Predictions of a model fitted to DFT (not calculations):

## ScAl2O5 (space group Cc)
ML-r2SCAN+U and HSE06 results
maximum energy harvesting figure of merit: 2.9 GPa

## Al(111) bonded to PbWO4(101)
ML-r2SCAN+rVV10 results
remark: this method failed a lab check
adhesion work (no more than twice the surface energy of the metal): 0.6 J/m²

## CaTi2VO8 (space group Pm)
ML-r2SCAN+U+rVV10 and HSE06 results
ionic dielectric constant ε_ion: 27

## Ca16Ta8Al7CrO48 (space group Cc)
ML-r²SCAN results
crystal density: 5.7 g/cm^3

## Rb13Ge6As2Au11 (space group P-4m2)
ML-r2SCAN+rVV10 shifted to the HSE06 gap results
RI at 589 nm (polarization ⊥ c): 3.6

## C5H11Cl2O3V (space group P-1)
ML-r2SCAN+rVV10 and r2SCAN results
band strength A of the most intense IR absorption: 473 km/mol

## NaCo3O6 (space group Cmmm)
ML-r²SCAN results
energy of the lowest non-ferromagnetic order relative to the ferromagnetic state: -6 meV per magnetic atom

## CaZr5O11 (space group P2/m)
ML-r²SCAN results
vibrational free energy at 50 K: 67 meV per atom

## BaSiTeO6 (space group P-6c2)
ML-r2SCAN with spin–orbit coupling results
valence-band spin splitting: 0.1 meV

## ScNb2Sn5S4 (space group Imm2), neutral missing scandium atom (v_Sc)
ML-r²SCAN results
vacancy-induced change in total magnetic moment: 0.00 μB

## HfV2C2 (space group Fddd)
ML-r²SCAN results
atomization energy per atom: 6.9 eV atom⁻¹

## Zr8AgGa2 (space group C2/m)
ML-r²SCAN results
(ρλ)_max (worst transport axis): 29 ×10⁻¹⁶ Ω m²